{"formula": "Ti₂In₂O₇", "sg": "C2/m, no. 12", "case": "niobium substituting for titanium", "xc": "ML-r2SCAN with HSE06 band edges", "remark": "further charges may be stable", "transition level ε(1+/0) measured from the VBM [eV]": 4.15}
{"formula": "KY3F10", "sg": "Fm-3m", "case": "Zr on Y's site", "xc": "ML-r2SCAN with HSE06 band edges", "remark": "further charges may be stable", "transition level ε(1+/0) measured from the VBM [eV]": 7.31}
{"formula": "GaAl3P4", "sg": "Pmn21", "case": "interstitial Al", "xc": "ML-HSE06", "remark": "further charges may be stable", "transition level ε(1+/0) measured from the VBM [eV]": 2.33}
{"formula": "Pt₂SrS₃", "sg": "P4₁2₁2, no. 92", "case": "europium substituting for platinum", "xc": "ML-r2SCAN+rVV10 with HSE06 band edges", "remark": "further charges may be stable", "transition level ε(1+/0) measured from the VBM [eV]": 0.85}
{"formula": "As₂Se₃", "sg": "P2₁/c, no. 14", "case": "chlorine substituting for selenium", "xc": "ML-HSE06", "remark": "further charges may be stable", "transition level ε(1+/0) measured from the VBM [eV]": 1.17}
{"formula": "BPS₄", "sg": "I222, no. 23", "case": "arsenic substituting for sulfur", "xc": "ML-DD-RSH-CAM", "remark": "further charges may be stable", "transition level ε(1+/0) measured from the VBM [eV]": 1.36}
{"formula": "Mg2ZnSeS2", "sg": "Cmc21", "case": "Cr on Mg's site", "xc": "ML-HSE06", "remark": "further charges may be stable", "transition level ε(1+/0) measured from the VBM [eV]": 1.03}
{"formula": "WBaO₄-II", "case": "fluorine substituting for oxygen", "xc": "ML-r2SCAN with HSE06 band edges", "remark": "further charges may be stable", "transition level ε(1+/0) measured from the VBM [eV]": 3.92}
{"formula": "CaSr₂O₃", "sg": "P3̄m1, no. 164", "case": "boron substituting for oxygen", "xc": "ML-r2SCAN with HSE06 band edges", "remark": "further charges may be stable", "transition level ε(1+/0) measured from the VBM [eV]": 2.59}
{"formula": "SnBa₅Te₆", "sg": "C2/m, no. 12", "case": "indium substituting for tin", "xc": "ML-r2SCAN+rVV10 with HSE06 band edges", "remark": "further charges may be stable", "transition level ε(1+/0) measured from the VBM [eV]": 0.90}
{"formula": "SrZrP₂O₈", "sg": "P1̄, no. 2", "case": "vanadium substituting for zirconium", "xc": "ML-r2SCAN with HSE06 band edges", "remark": "further charges may be stable", "transition level ε(1+/0) measured from the VBM [eV]": 1.60}
{"formula": "MgCaCl₂F₂", "sg": "P1, no. 1", "case": "oxygen substituting for fluorine", "xc": "ML-r2SCAN with HSE06 band edges", "remark": "further charges may be stable", "transition level ε(1+/0) measured from the VBM [eV]": 1.37}
{"formula": "KIn(BF4)2", "sg": "P-3", "case": "F vacancy", "xc": "ML-DD-RSH-CAM", "remark": "further charges may be stable", "transition level ε(1+/0) measured from the VBM [eV]": 5.46}
{"formula": "WOCl₄", "sg": "I4, no. 79", "case": "chlorine on the oxygen site", "xc": "ML-r2SCAN+rVV10 with HSE06 band edges", "remark": "further charges may be stable", "transition level ε(1+/0) measured from the VBM [eV]": 2.13}
{"formula": "Ti₃Mg₂O₈", "sg": "P6₃mc, no. 186", "case": "chlorine substituting for oxygen", "xc": "ML-r2SCAN with HSE06 band edges", "remark": "further charges may be stable", "transition level ε(1+/0) measured from the VBM [eV]": 3.71}
{"formula": "LiNbO3-type SnMgO₃", "case": "hydrogen interstitial", "xc": "ML-DD-RSH-CAM", "remark": "further charges may be stable", "transition level ε(1+/0) measured from the VBM [eV]": 5.46}
{"formula": "sodalite-type Al₆Ca₄O₁₃", "case": "silicon substituting for aluminum", "xc": "ML-r2SCAN with HSE06 band edges", "remark": "further charges may be stable", "transition level ε(1+/0) measured from the VBM [eV]": 5.50}
{"formula": "pyrite-type ZnO₂", "case": "nitrogen substituting for oxygen", "xc": "ML-r2SCAN with HSE06 band edges", "remark": "further charges may be stable", "transition level ε(1+/0) measured from the VBM [eV]": 0.64}
{"formula": "Zn₂SrO₃", "sg": "Immm, no. 71", "case": "indium substituting for zinc", "xc": "ML-DD-RSH-CAM", "remark": "further charges may be stable", "transition level ε(1+/0) measured from the VBM [eV]": 4.33}
{"formula": "LuTaO4", "sg": "P2/c", "case": "Mg on Lu's site", "xc": "ML-DD-RSH-CAM", "remark": "further charges may be stable", "transition level ε(1+/0) measured from the VBM [eV]": 0.89}
{"formula": "Ba₂BO₃F", "sg": "Pnma, no. 62", "case": "fluorine vacancy", "xc": "ML-DD-RSH-CAM", "remark": "further charges may be stable", "transition level ε(1+/0) measured from the VBM [eV]": 5.37}
{"formula": "InAuS₂", "sg": "Iba2, no. 45", "case": "tin substituting for indium", "xc": "ML-r2SCAN with HSE06 band edges", "remark": "further charges may be stable", "transition level ε(1+/0) measured from the VBM [eV]": 1.34}
{"formula": "Nb₂ZnBa₃O₉", "sg": "P3̄m1, no. 164", "case": "hydrogen interstitial", "xc": "ML-r2SCAN with HSE06 band edges", "remark": "further charges may be stable", "transition level ε(1+/0) measured from the VBM [eV]": 3.96}
{"formula": "Ta₂YO₅N", "sg": "Pna2₁, no. 33", "case": "oxygen vacancy", "xc": "ML-DD-RSH-CAM", "remark": "further charges may be stable", "transition level ε(1+/0) measured from the VBM [eV]": 4.02}